Estimated by a model fitted to DFT

compound	functional	work of separation [J/m2]
ScGe(001)/Ag(110) junction	estimated r²SCAN+rVV10	1.68
NdSb(100)/Er(10-11) junction	estimated r²SCAN+rVV10	1.75